Machine-learning estimates, not calculations

| Compound | Case | Method | Complex binding energy, P_Si(+1) + Ti_Si(0) → P_Si–Ti_Si(+1) [eV] |
|---|---|---|---|
| 3C-SiC | P-on-Si substitution next to a single Ti atom replacing Si | estimated HSE06 | 0 |